Estimated by a model fitted to DFT

When Al (100) on a PrCd (111) substrate is calculated with estimated r2SCAN+rVV10, the work of separation is 1.9 J/m².
When F-43m BAs(110) on P213 RuSi(110) is calculated with estimated r2SCAN+rVV10, the work of separation is 2.5 J/m².
We ran estimated r2SCAN+rVV10 on AgLaOS (001) on an AlInAs₂ (112) [zincblende (110)] substrate and found that its work of separation is 1 J/m².
We ran estimated r2SCAN+rVV10 on tetragonal MoO₂ (001) on a BaO (100) substrate (remark: this method failed a lab check: work of separation) and found that its work of separation is 1.2 J/m².
When Bi₄Ge₃O₁₂ (100) on a CaTe (100) substrate is calculated with estimated r2SCAN+rVV10, the work of separation is 0.8 J/m².
We ran estimated r2SCAN+rVV10 on TmIn₃ (100) on a VB (010) substrate and found that its work of separation is 3.2 J/m².
We ran estimated r2SCAN+rVV10 on YPd₃ (110) on an Ag₂SO₄ (011) substrate (remark: this method failed a lab check: work of separation) and found that its work of separation is 2.6 J/m².
When Bi₂Ru₂O₇ (110) on a CoGa (110) substrate is calculated with estimated r2SCAN+rVV10, the work of separation is 2 J/m².